crystal; symmetry; case; functional; remark; result
Sr5Ga12Pd3; P-3; -; ML-r²SCAN; -; predicted band gap 0.00 eV
orthorhombic Ti2Ge (titanium germanide); Pnma, no. 62; Ti–Ge exchange defect, charge: 0; ML-r²SCAN; -; energy to exchange two nearby atoms 2.68 eV
orthorhombic Sr3NbAs3O; Pnma, no. 62; -; ML-r²SCAN; -; hole mass 1.00 m_e
trigonal RbAsSb2O6(0001) surface; P-3m1, no. 164; -; ML-r²SCAN; -; surface energy 0.13 J/m2
amorphous In61Zn24Sn9Hf6 oxide; -; -; ML-r2SCAN+rVV10; a learned potential made the glass; density 6.83 g/cm³
monoclinic La7In16N32 (lanthanum indium nitride); Cm, no. 8; (010)-oriented surface; ML-RPBE; -; adsorption energy of C by RPBE 2.86 eV
O3Ni on top of a-HfSiO4; -; -; ML-r²SCAN; "a learned potential made the glass; this method failed a lab check"; effective work function 4.76 eV
1L-SnO on a molybdenum(100) electrode; -; -; ML-r2SCAN+rVV10 with HSE06 band edges; this method failed a lab check; electron barrier 2.01 eV
orthorhombic Ti3ZnB4 (titanium zinc boride); Pmmm, no. 47; (111)-oriented surface; ML-r²SCAN; -; adsorption energy of CO by r2SCAN -2.42 eV
cubic Ni2Ga3Si (nickel gallium silicide); Fd-3m, no. 227; Si–Ga exchange defect, charge: 0; ML-r²SCAN; -; energy to exchange two nearby atoms 0.51 eV
Pm-3m nickel monoaluminide (110) on top of P6_3/mmc trititanium aluminide (10-10); -; -; ML-r2SCAN+rVV10; this method failed a lab check; work of separation 3.70 J/m²
monoclinic SrMnI4 (strontium manganese iodide); P2/m, no. 10; -; ML-r2SCAN+U+rVV10; -; mean electron effective mass 1.17 m_e
trigonal Zr8Sc2PtN9 (zirconium scandium platinum nitride); P-3m1, no. 164; -; ML-r²SCAN; -; formation energy -1.86 eV/atom
Ca3AlCoO6; C2/c; Ca and Al on each other's sites, charge: 0; ML-r2SCAN+U; -; energy to exchange two nearby atoms 2.85 eV
cubic ordered In0.75Al0.25; Pm-3m, no. 221; migration of the indium vacancy, path: the easiest; ML-r2SCAN on a learned potential's paths; -; migration barrier 0.26 eV
monoclinic Cs3NaNp2Te6 (cesium sodium neptunium telluride); C2/m, no. 12; -; ML-r2SCAN+rVV10; -; hole mass 3.7 m_e
As2S3; P21/c; Te on As's site, in the growth that favours it most; ML-r2SCAN+rVV10 with HSE06 band edges; further charges may be stable; formation energy with Fermi level in mid gap 0.98 eV
P63/mmc V2AlC(0001) on R-3c SO3(0001); -; -; ML-r2SCAN+rVV10 with HSE06 band edges; this method failed a lab check; electron barrier 1.25 eV
orthorhombic LaEr2Ge4Ir; Immm, no. 71; -; ML-r²SCAN; -; bulk modulus 98 GPa
monoclinic TlCdGa2Hg3F17; C2/c, no. 15; -; ML-r²SCAN; without LO-TO splitting; highest zone-center phonon frequency 556 cm-1
Ta2Te3 in bilayer form; -; -; ML-r2SCAN+rVV10; this method failed a lab check; work of separation 0.352 J/m²
LuCoO3; Pm-3m; -; ML-r²SCAN; -; shear modulus 133 GPa
monoclinic Ac2CdBr8 (actinium cadmium bromide); C2/m, no. 12; -; ML-r2SCAN+rVV10; -; predicted band gap 3.41 eV
film of Ti3Pt on cadmium sulfide (10-10); -; -; ML-r²SCAN; -; interface energy -0.55 J/m²